| crystal | symmetry | system | theory | remark | result |
|---|---|---|---|---|---|
| β-Al0.75In0.25GaO3–β-Al1.5Ga0.5O3 heterointerface grown on β-Ga2O3(010) | - | - | an ML model of a dielectric-dependent hybrid + SOC | this method failed a lab check | conduction band offset (β-Al1.5Ga0.5O3 relative to β-Al0.75In0.25GaO3) 0.95 eV |
| CaZn2 intermetallic | Fd-3m | - | ML-DFT-r2SCAN | without LO-TO splitting | ω_max(Γ) 195 cm^-1 |
| Li2TeS4(1 1 0) surface | C2/m | - | ML-r2SCAN+rVV10 | - | E_vac − E_VBM 5.04 eV |
| C3Si2O8Br | C2/c | migration of the carbon vacancy, ion charge: 3, path: the easiest | ML-r2SCAN on a learned potential's paths | - | barrier height for migration 1.64 eV |
| Ho6V3Zn11Co4Ni6(1 1 -2) surface | Cm | - | ML-DFT-r2SCAN | - | surface energy per unit area 1.58 J/m^2 |
| C3H8ON2 | Fdd2 | oxygen vacancy defect, optimal growth conditions for forming the defect | ML-r2SCAN with HSE06 band edges | further charges may be stable | energy of defect formation with the Fermi level at the gap centre 1.29 eV |
| YbY6ScAgS8 | Pmm2 | - | ML-DFT-r2SCAN | - | shear elastic modulus 48.4 GPa |
| Bi | I4/mmm | dilute solid solution of lanthanum | ML-DFT-r2SCAN | - | solution energy E_sol (elemental solute reference) -2.00 eV |
| Mg12Al4Ge20Ir3Pt | P6_3mc | - | ML-DFT-r2SCAN | - | ΔHf -0.27 eV/atom |
| Y7Hg4Pt4 intermetallic | I4_1/amd | - | ML-DFT-r2SCAN | - | intraband plasma frequency 2.43 eV |
| monolayer SnS2 on Cd(0001) | - | - | ML-r2SCAN+rVV10 with HSE06 band edges | this method failed a lab check | barrier height ΦBn 0.12 eV |
| Au | Fm-3m | dilute solid solution of tellurium | ML-DFT-r2SCAN | - | solution energy E_sol (elemental solute reference) 0.92 eV |